Estimated by a model fitted to DFT

4H-SiC (P63mc), Sb on Si's site next to vanadium (V, which isn't a vacancy) on Si's site
functional: surrogate HSE06
remark: shallow levels aren't counted
transition level ε(2+/+) measured down from the CBM: 2.51 eV

monoclinic zirconium dioxide, Mg<sub>Zr</sub>-S<sub>O</sub> associate
functional: ML-predicted HSE06
remark: shallow levels aren't counted
transition level ε(6+/4+) measured down from the CBM: 4.45 eV

diamond cubic Si (Fd-3m), vacancy of Si next to interstitial vanadium (V, which isn't a vacancy)
functional: ML-estimated HSE06
remark: shallow levels aren't counted
transition level ε(+/0) measured down from the CBM: 0.79 eV

baddeleyite-type hafnia, Be<sub>Hf</sub>-N<sub>O</sub> associate
functional: ML-estimated HSE06
remark: shallow levels aren't counted
transition level ε(2+/+) measured down from the CBM: 3.62 eV

tetragonal STO, Fe<sub>Ti</sub>-Ni<sub>i</sub> associate
functional: estimated HSE06
remark: shallow levels aren't counted
transition level ε(-/2-) measured down from the CBM: 0.27 eV

hexagonal lanthana, Sn<sub>La</sub>-Ta<sub>La</sub> associate
functional: estimated HSE06
remark: shallow levels aren't counted
transition level ε(-/3-) measured down from the CBM: 0.56 eV

cubic yttria, Cu<sub>Y</sub>-Mg<sub>Y</sub> associate
functional: ML-predicted HSE06
remark: shallow levels aren't counted
transition level ε(0/-) measured down from the CBM: 4.33 eV